# Predictions of a model fitted to DFT for materials that may not exist (not calculations)

We ran ML-DFT-HSE06 on SnPt₂BaSi (space group P4/nmm) and found that its estimated band gap is 0.00 eV. We ran ML-DFT-HSE06 on Tl₂Rb₃K₂GeCl₉ (space group P2/m) and found that its estimated band gap is 3.95 eV. We ran ML-DFT-HSE06 on HfVCl6 (space group C2/m) and found that its estimated band gap is 3.11 eV. When Sn₂V₂O₁₂S (space group Cc) is calculated with ML-DFT-HSE06, the estimated band gap is 4.44 eV. When Mg₃Y₄La₂O₁₂ (space group Pna2₁) is calculated with ML-DFT-HSE06, the estimated band gap is 5.65 eV. When VY₃O₆ (space group R3̄) is calculated with ML-DFT-HSE06, the estimated band gap is 3.05 eV. When W₂KPS₁₀ (space group Pc) is calculated with ML-DFT-HSE06, the estimated band gap is 2.70 eV. When Zn₆Nb₆ScHf₈ (space group R3) is calculated with ML-DFT-HSE06, the estimated band gap is 0.00 eV. When TiGd₂O₅ (space group Cmc2₁) is calculated with an ML model of an optimally tuned hybrid with spin-orbit coupling, the estimated band gap is 5.87 eV. We ran ML-DFT-HSE06 on C₁₅H₁₂Br₂O (space group Cc) and found that its estimated band gap is 3.79 eV. When C19H17NS2 (space group P-1) is calculated with ML-evGW0, the estimated band gap is 4.32 eV. When BiY2ScSe6 (space group R3) is calculated with ML-DFT-HSE06, the estimated band gap is 2.43 eV. When ordered Sr₀.₅Ca₀.₅Sb₂C₂O₇ (space group P6₃/m) is calculated with ML-G0W0 with spin-orbit coupling, the estimated band gap is 4.83 eV. We ran ML-DFT-HSE06 on Bi2Mn2Si4O11(OH)4·2H2O (space group C2) and found that its estimated band gap is 3.45 eV. When W₄K₂O₁₃ (space group P3̄) is calculated with an ML model of an optimally tuned hybrid with spin-orbit coupling, the estimated band gap is 3.95 eV. When Zn₄O₉P₂ (space group P2₁) is calculated with ML-HSEsol, the estimated band gap is 4.92 eV. When Ru₇AgLi₇Sr₉F₄₉ (space group P2₁/c) is calculated with ML-DFT-HSE06, the estimated band gap is 1.66 eV. We ran ML-DFT-HSE06 on PuMnSrO₆ (space group P3̄1c) and found that its estimated band gap is 2.83 eV. When K2In(HF2)S2 (space group C2221) is calculated with ML-DFT-HSE06, the estimated band gap is 3.08 eV. We ran ML-DFT-HSE06 on ordered K₀.₅Na₀.₅MgP (space group P4mm) and found that its estimated band gap is 2.25 eV. When MoBi₂O₆ (space group Pbca) is calculated with ML-DFT-HSE06, the estimated band gap is 2.83 eV. We ran ML-GW (G0W0 from r2SCAN) on Sn₂K₂O₃ (space group I2₁3) and found that its estimated band gap is 2.50 eV. When BaAs₃O₈ (space group C2/m) is calculated with ML-DFT-HSE06, the estimated band gap is 4.56 eV. We ran ML-DFT-HSE06 on VGaMg₂N₄ (space group Pmn2₁) and found that its estimated band gap is 3.52 eV. When AlIn₅Ca₆ (space group Cmmm) is calculated with ML-DFT-HSE06, the estimated band gap is 0.00 eV. We ran ML-GW (G0W0 from HSE06) on CrAlZnSe₄ (space group Imma) and found that its estimated band gap is 2.25 eV. We ran ML-DFT-HSE06 on Gd15Ag16SbO48 (space group Cm) and found that its estimated band gap is 1.76 eV. When Ca₆Bi₂O₉ (space group P3̄) is calculated with ML-DFT-HSE06, the estimated band gap is 3.29 eV. We ran ML-DFT-HSE06 on TaZn₂Na₃S₆ (space group Cm) and found that its estimated band gap is 2.43 eV. We ran ML-DFT-HSE06 on SnAu₄Se₄ (space group I4̄2m) and found that its estimated band gap is 1.12 eV. When YLiRb₂Cl₆ (space group Fm3̄m) is calculated with ML-DFT-HSE06, the estimated band gap is 6.38 eV. When PdV₂Se₇ (space group C2/m) is calculated with ML-DFT-HSE06, the estimated band gap is 0.00 eV.